Machine-learning estimates for materials that may not exist (not calculations).

Cu1 Sb16 Sc2 (space group P4_2/nnm); ML-DFT-r2SCAN; DOS(E_F) 0.411 per eV per atom
FeAgPd4Cl6F6 (space group C2/m); ML-r2SCAN+rVV10; largest sphere-integrated spin magnetisation 3.98 μ_B
C6H4HgN4O2 (space group C2/c); ML-r2SCAN+rVV10 shifted to the HSE06 gap; optical anisotropy Δn (589 nm) 0.49
KLaTe2 (space group R-3m); ML-r2SCAN+rVV10 shifted to the HSE06 gap; refractive index for 589 nm light polarised normal to the c axis 2.78